Machine-learning estimates, not calculations

V(110) on Ta2Si(101) (CuAl2 structure) by ML-predicted r2SCAN+rVV10 (remark: this method has passed no lab check, and failed one on pairs that react) => W$_{sep}$ 4.92 J/m^2
Cd(0001) coating on Ti-terminated Ti$_{2}$AlN(0001) by ML-predicted r2SCAN+rVV10 (remark: this method has passed no lab check, and failed one on pairs that react) => W$_{sep}$ 3.05 J/m^2
cubic V(110)/cubic Na(100) by ML-predicted r2SCAN+rVV10 => W$_{sep}$ 1.2 J/m^2
P63/mmc InGaO3(10-10) on P-3m1 Nd2O2S(0001) by ML-predicted r2SCAN+rVV10 => W$_{sep}$ 1.18 J/m^2
cubic ScAs(100)/cubic LaCd(110) by ML-predicted r2SCAN+rVV10 => W$_{sep}$ 1.46 J/m^2
tetragonal Cu$_{2}$ZnSiTe$_{4}$(110)/tetragonal Cu$_{2}$CdGeTe$_{4}$(110) by ML-predicted r2SCAN+rVV10 => W$_{sep}$ 1.22 J/m^2
cubic BaNbO$_{3}$(110)/rhombohedral NaInSe$_{2}$(10-14) by ML-predicted r2SCAN+rVV10 (remark: this method failed a lab check: work of separation) => W$_{sep}$ 0.72 J/m^2
P63/mmc Cr2AlC(0001) on Pm-3n Mo3Si(100) by ML-predicted r2SCAN+rVV10 => W$_{sep}$ 5.08 J/m^2
Fm-3m Rh(110) on Fm-3m RbF(100) by ML-predicted r2SCAN+rVV10 (remark: this method failed a lab check: work of separation) => W$_{sep}$ 0.78 J/m^2
tetragonal CuAu(110)/orthorhombic FeAl$_{6}$(100) by ML-predicted r2SCAN+rVV10 => W$_{sep}$ 2.86 J/m^2
cubic LaRh$_{2}$(111)/cubic TiIr$_{3}$(110) by ML-predicted r2SCAN+rVV10 => W$_{sep}$ 3.72 J/m^2
hexagonal Cr$_{2}$AlC(0001)/cubic Al(110) by ML-predicted r2SCAN+rVV10 => W$_{sep}$ 4.37 J/m^2
cubic TmTl(111)/tetragonal Ta$_{2}$Si(112) by ML-predicted r2SCAN+rVV10 => W$_{sep}$ 3.15 J/m^2
Pd(111) coating on Sr-terminated SrHfO$_{3}$(101) by ML-predicted r2SCAN+rVV10 (remark: this method failed a lab check: a work of adhesion's change between two substrates) => W$_{sep}$ 1.16 J/m^2
cubic CoSi(110)/W(100) (Im-3m) by ML-predicted r2SCAN+rVV10 => W$_{sep}$ 5 J/m^2
orthorhombic Ta$_{5}$B$_{6}$(010)/orthorhombic TaB(111) by ML-predicted r2SCAN+rVV10 => W$_{sep}$ 5.57 J/m^2
hexagonal ZnS(10-10)/orthorhombic Y$_{3}$TaO$_{7}$(110) by ML-predicted r2SCAN+rVV10 => W$_{sep}$ 0.95 J/m^2
P63/mmc TiSe(10-10) on Fm-3m Cu(100) by ML-predicted r2SCAN+rVV10 => W$_{sep}$ 1.54 J/m^2
cubic Ag(110)/cubic Ca(110) by ML-predicted r2SCAN+rVV10 => W$_{sep}$ 1.97 J/m^2
hexagonal Nb$_{5}$N$_{6}$(10-10)/orthorhombic ZrSi$_{2}$(001) by ML-predicted r2SCAN+rVV10 => W$_{sep}$ 2.79 J/m^2
tetragonal TeO$_{2}$(101)/orthorhombic Ba$_{5}$Sb$_{4}$(100) by ML-predicted r2SCAN+rVV10 => W$_{sep}$ 1.08 J/m^2
tetragonal IrO$_{2}$(100)/cubic TiRe(100) by ML-predicted r2SCAN+rVV10 => W$_{sep}$ 5.36 J/m^2
hexagonal Lu(10-10)/orthorhombic ZnGeN$_{2}$(010) by ML-predicted r2SCAN+rVV10 (remark: this method failed a lab check: work of separation) => W$_{sep}$ 3.54 J/m^2
orthorhombic LaCrO₃(100)/rhombohedral PrAlO₃(10-14) interface by ML-predicted r2SCAN+rVV10 => W$_{sep}$ 3.06 J/m^2